Compound; Space group; Case; Functional; Remark; Trap depth Ec − Et (-1/0) [eV]
ZnAs; Pbca; point defect Si_{As}; ML-hybrid DFT (HSE06); further charges may be stable; 0.9